Machine-learning estimates for materials that may not exist (not calculations).

Compound & Space group & Functional & Static permittivity \\
\hline
triclinic Ni₃(PO₄)₂ & P1̄ & ML-r2SCAN and HSE06 & 7.1 \\